Estimates for ideal, clean interfaces

Crystal; Theory; Interfacial work of separation [J m⁻²]
R-3m MoB2(10-11) on P63/mcm Ti5Si3(10-11); ML-estimated r2SCAN+rVV10; 4.58
rhombohedral KLaO₂(0001) on trigonal CaZn₂As₂(0001); ML-estimated r2SCAN+rVV10; 0.36